Surrogate-model predictions

According to surrogate HSE06, a pair made of a beryllium vacancy and vanadium at an interstitial site in wurtzite BeO (remark: shallow levels aren't counted) has a (-1/-2) thermodynamic transition level above the valence band edge of 8.84 eV.
At the ML-HSE06 level, a hafnium–vacancy defect pair (HfGa–VN) in GaN shows a pair binding energy (isolated defects minus complex) for (Hf_Ga-V_N)•• formed from Hf_Ga• + V_N• of -0.57 eV.
At the ML-estimated HSE06 level, diffusion of interstitial copper in zinc blende BAs (F-43m, #216) (q = 0) shows a migration barrier of 1.02 eV.
According to ML-predicted r²SCAN, diffusion of interstitial vanadium in monoclinic ZrO2 (P2_1/c, #14) (q = +1) has a migration barrier of 2.65 eV.
At the ML-predicted HSE06 level, a silicon–copper defect pair (Si_Al–Cu_i) in alpha-Al2O3 (R-3c, #167) (remark: shallow levels aren't counted) shows a (+3/+2) thermodynamic transition level below the conduction band edge of 5.83 eV.
According to ML-estimated HSE06, a bromine–nitrogen defect pair (BrO–NO) in β-Ga2O3 (C2/m, #12) has a pair binding energy (isolated defects minus complex) for n-type limit, EF = Ec of 0.6 eV.
According to ML-estimated HSE06, a sodium–selenium defect pair (NaHf–SeO) in baddeleyite-type HfO2 (remark: shallow levels aren't counted) has a (+1/-1) thermodynamic transition level above the valence band edge of 2.21 eV.
At the ML-predicted r²SCAN level, Co migration by the interstitial mechanism in ZnO (P63mc) (wurtzite, charge +1) shows a migration barrier of 0.8 eV.